A fitted model's guesses (not first-principles results).

Within ML-r²SCAN+rVV10, Ca2ZnSb2 (Ibam) is found to have a Tr(κ_L)/3 of the isotopically pure material at 300 K (BTE, r2SCAN functional) of 1.92 W/mK.
Within ML-r²SCAN+rVV10, P63/mmc Ru(10-11) on Pm-3m BaZrO3(100) (remark: this method failed a lab check) is found to have an interfacial work of separation of 1.88 J m⁻².
amorphous Se0.76As0.17Zr0.07 was studied in ML-r²SCAN+rVV10 (remark: a learned potential made the glass), where its Young's modulus (Y) equals 15.2 GPa.
In on Sn's site in CaSn2F6 (P-1) (in the growth that favours it most) was studied in ML-r²SCAN+rVV10 with HSE06 band edges (remark: further charges may be stable), where its defect formation energy E^f for a mid-gap Fermi level equals 0.78 eV.